Machine-learning estimates, not calculations

Within ML-estimated r2SCAN+rVV10, the VIr₃ (110)/Sr₂B₂O₅ (001) interface (remark: this method failed a lab check: work of separation) is found to have an ideal work of separation (W_sep) of 1.86 J/m2. Within ML-estimated r2SCAN+rVV10, the BaSiO₃ (001)/LiCoO₂ (101̄4) interface is found to have an ideal work of separation (W_sep) of 0.99 J/m2. Within ML-estimated r2SCAN+rVV10, I4/mmm TiAl3(001) on P63/mmc Ru(10-11) is found to have an ideal work of separation (W_sep) of 5.22 J/m2. the KNdTe₂ (101̄4)/RuSb₂ (110) interface was studied in ML-estimated r2SCAN+rVV10, where its ideal work of separation (W_sep) equals 0.52 J/m2. Within ML-estimated r2SCAN+rVV10, the VB₂ (101̄1)/TaSi₂ (101̄1) interface is found to have an ideal work of separation (W_sep) of 3.01 J/m2. Within ML-estimated r2SCAN+rVV10, P-3m1 Ta2C(10-10) on I4/mmm In(001) is found to have an ideal work of separation (W_sep) of 3.03 J/m2. the Ti₂AlN (0001)/TiAl₃ (112) interface was studied in ML-estimated r2SCAN+rVV10, where its ideal work of separation (W_sep) equals 3.95 J/m2. the ScGe₂ (010)/hexagonal MoS₂ (0001) interface was studied in ML-estimated r2SCAN+rVV10 (remark: this method failed a lab check: work of separation), where its ideal work of separation (W_sep) equals 1.19 J/m2. the TaAs₂ (201̄)/NdCd (100) interface was studied in ML-estimated r2SCAN+rVV10, where its ideal work of separation (W_sep) equals 2.82 J/m2. the AgInSe₂ (101)/Fe₂O₃ (011̄2) interface was studied in ML-estimated r2SCAN+rVV10, where its ideal work of separation (W_sep) equals 0.66 J/m2. the TiSe₂ (0001)/cubic CdS (110) interface was studied in ML-estimated r2SCAN+rVV10 (remark: this method failed a lab check: work of separation), where its ideal work of separation (W_sep) equals 0.27 J/m2. Within ML-estimated r2SCAN+rVV10, the V₅Si₃ (101)/TeO₃ (011̄2) interface (remark: this method failed a lab check: work of separation) is found to have an ideal work of separation (W_sep) of 6.74 J/m2. Within ML-estimated r2SCAN+rVV10, the TaB (001)/Ti₈C₅ (011̄2) interface is found to have an ideal work of separation (W_sep) of 4.2 J/m2. P213 PdGa(111) on P42/nmc HfO2(101) was studied in ML-estimated r2SCAN+rVV10 (remark: this method failed a lab check: work of separation), where its ideal work of separation (W_sep) equals 1.13 J/m2. Within ML-estimated r2SCAN+rVV10, Fm-3m HfN(100) on P-1 In4Sn3O12(01-1) (remark: this method failed a lab check: work of separation) is found to have an ideal work of separation (W_sep) of 3.35 J/m2. Within ML-estimated r2SCAN+rVV10, P63/mmc Dy(10-11) on Pnma PdGe(111) is found to have an ideal work of separation (W_sep) of 3.37 J/m2. the V₃S (110)/Ti₈Se₃ (201̄) interface was studied in ML-estimated r2SCAN+rVV10, where its ideal work of separation (W_sep) equals 3.8 J/m2. the W₂C (010)/AlB2-type YSi₂ (101̄1) interface was studied in ML-estimated r2SCAN+rVV10, where its ideal work of separation (W_sep) equals 3.59 J/m2. the TiAl (001)/hexagonal MoS₂ (0001) interface was studied in ML-estimated r2SCAN+rVV10 (remark: this method failed a lab check: work of separation), where its ideal work of separation (W_sep) equals 2.56 J/m2. the PdSb₂ (111)/PtSn₂ (111) interface was studied in ML-estimated r2SCAN+rVV10, where its ideal work of separation (W_sep) equals 2.01 J/m2. Within ML-estimated r2SCAN+rVV10, the TiRu (110)/ZrTe (112̄0) interface is found to have an ideal work of separation (W_sep) of 2.53 J/m2. I4/m Hf5Te4(110) on R3c BiFeO3(11-20) was studied in ML-estimated r2SCAN+rVV10 (remark: this method failed a lab check: work of separation), where its ideal work of separation (W_sep) equals 1.73 J/m2. Fd-3m LaRh2(100) on I4/mmm VNi3(001) was studied in ML-estimated r2SCAN+rVV10, where its ideal work of separation (W_sep) equals 3.95 J/m2. Pm-3m PrMg(100) on Pm-3m LaAlO3(100) was studied in ML-estimated r2SCAN+rVV10 (remark: this method failed a lab check: work of separation), where its ideal work of separation (W_sep) equals 2.66 J/m2. the La₁₀Si₈O₃ (101̄0)/Pt (111) interface was studied in ML-estimated r2SCAN+rVV10, where its ideal work of separation (W_sep) equals 4.01 J/m2. the Ba₂ZrO₄ (001)/KBr (100) interface was studied in ML-estimated r2SCAN+rVV10, where its ideal work of separation (W_sep) equals 0.28 J/m2. Within ML-estimated r2SCAN+rVV10, the Ti₉Se₂ (010)/SrF₂ (110) interface (remark: this method failed a lab check: work of separation) is found to have an ideal work of separation (W_sep) of 0.66 J/m2. Fm-3m ScSb(100) on I41/a BaMoO4(101) was studied in ML-estimated r2SCAN+rVV10 (remark: this method failed a lab check: work of separation), where its ideal work of separation (W_sep) equals 0.52 J/m2. Within ML-estimated r2SCAN+rVV10, the RuAl (111)/CaMg₂Bi₂ (0001) interface (remark: this method failed a lab check: work of separation) is found to have an ideal work of separation (W_sep) of 2.77 J/m2. Within ML-estimated r2SCAN+rVV10, I-42m Cu2CdGeSe4(001) on F-43m CdS(100) is found to have an ideal work of separation (W_sep) of 1.09 J/m2. Within ML-estimated r2SCAN+rVV10, the Zr₂InN (0001)/SrCuAs (112̄0) interface (remark: this method failed a lab check: work of separation) is found to have an ideal work of separation (W_sep) of 2.31 J/m2. Within ML-estimated r2SCAN+rVV10, the LiPd (101̄1)/Ag₂GeO₃ (001) interface (remark: this method failed a lab check: work of separation) is found to have an ideal work of separation (W_sep) of 2.64 J/m2.